{"compound": "Hf2Ga19Al39", "space_group": "Pmmm", "method": "ML-r2SCAN meta-GGA", "cohesive energy per atom [eV per atom]": 3.41}
{"compound": "Hf13Ta2NbN16", "space_group": "P4/mmm", "method": "ML-r2SCAN meta-GGA", "cohesive energy per atom [eV per atom]": 7.47}
{"compound": "Y3Mg2Mn6Fe6Cu20", "space_group": "Immm", "method": "ML-r2SCAN meta-GGA", "cohesive energy per atom [eV per atom]": 3.91}
{"compound": "Nd2Te2Ir7O9", "space_group": "Pm", "method": "ML-r2SCAN meta-GGA", "cohesive energy per atom [eV per atom]": 5.83}
{"compound": "BiN6B", "space_group": "P42/n", "method": "ML-r2SCAN meta-GGA", "cohesive energy per atom [eV per atom]": 4.44}
{"compound": "Ca7Bi5S15", "space_group": "R32", "method": "ML-r2SCAN+rVV10", "cohesive energy per atom [eV per atom]": 4.20}
{"compound": "Al7V32Zn4N", "space_group": "Immm", "method": "ML-r2SCAN meta-GGA", "cohesive energy per atom [eV per atom]": 4.37}
{"compound": "V4InAlC2", "space_group": "P-6m2", "method": "ML-r2SCAN meta-GGA", "cohesive energy per atom [eV per atom]": 5.49}
{"compound": "Sc2Pt3CuAl4", "space_group": "P-4m2", "method": "ML-r2SCAN meta-GGA", "cohesive energy per atom [eV per atom]": 5.29}
{"compound": "Sc2SnS", "space_group": "I-42m", "method": "ML-r2SCAN meta-GGA", "cohesive energy per atom [eV per atom]": 4.83}
{"compound": "PtCu3In4", "space_group": "Im-3m", "method": "ML-r2SCAN meta-GGA", "cohesive energy per atom [eV per atom]": 3.45}
{"compound": "Zr6Cd2C", "space_group": "P21/c", "method": "ML-r2SCAN meta-GGA", "cohesive energy per atom [eV per atom]": 5.18}
{"compound": "LaTiAg4", "space_group": "P4/mmm", "method": "ML-r2SCAN meta-GGA", "cohesive energy per atom [eV per atom]": 3.42}
{"compound": "Rb3LiBe2F8", "space_group": "P-3m1", "method": "ML-r2SCAN meta-GGA", "cohesive energy per atom [eV per atom]": 4.62}
{"compound": "GeB2S4", "space_group": "Cccm", "method": "ML-r2SCAN meta-GGA", "cohesive energy per atom [eV per atom]": 4.37}
{"compound": "Hf2Ta2C3N", "space_group": "P4/mmm", "method": "ML-r2SCAN meta-GGA", "cohesive energy per atom [eV per atom]": 7.95}
{"compound": "La32Co12IrRh3", "space_group": "Pmma", "method": "ML-r2SCAN meta-GGA", "cohesive energy per atom [eV per atom]": 4.48}
{"compound": "Mg2Zn2SnAs4", "space_group": "C222", "method": "ML-r2SCAN+rVV10", "cohesive energy per atom [eV per atom]": 2.90}
{"compound": "Li2Ge3Br8", "space_group": "C2/m", "method": "ML-r2SCAN+rVV10", "cohesive energy per atom [eV per atom]": 2.95}
{"compound": "K3Na2Bi5S6O4", "space_group": "P-1", "method": "ML-r2SCAN+rVV10", "cohesive energy per atom [eV per atom]": 3.56}
{"compound": "CoNi6Zn", "space_group": "P4/mmm", "method": "ML-r2SCAN meta-GGA", "cohesive energy per atom [eV per atom]": 4.34}
{"compound": "Ni3InTe2", "space_group": "I4/mmm", "method": "ML-r2SCAN meta-GGA", "cohesive energy per atom [eV per atom]": 3.60}
{"compound": "La2Ir3PdIn2", "space_group": "P3m1", "method": "ML-r2SCAN meta-GGA", "cohesive energy per atom [eV per atom]": 5.38}
{"compound": "Ti4HfRu6As6", "space_group": "Im-3m", "method": "ML-r2SCAN meta-GGA", "cohesive energy per atom [eV per atom]": 5.35}